Calculated results with some random noise added

baddeleyite-type HfO2, substitutional S on the O site and the C-on-O substitution on neighbouring sites / approximate HSE06 (remark: a level of C_O–S_O may be missing) / energy of the +1/0 transition above the valence band top: 3.17 eV